Output of a DFT surrogate (not calculations)

Pnma Pd₃B (010) on top of Pmmn Ag₃Sn (100) by ML-r2SCAN+rVV10 (remark: this method failed a lab check) -> separation work 2.55 J/m²
Pmn2₁ Ag₃PSe₄ (010) on top of Fm-3m Pd (110) by ML-r2SCAN+rVV10 (remark: this method failed a lab check) -> separation work 2.10 J/m²